Learned estimates of DFT results for materials that may not exist (not calculations)

Crystal; Symmetry; System; Functional; Result
K3Rb3Al2Se3S3; P21/c; -; ML-HSE06; predicted band gap 3.46 eV
monoclinic Ga₄La₃Se; No. 6; (111)-oriented surface; ML-BEEF-vdW, on RPBE's structures; adsorption energy of O by BEEF-vdW -2.00 eV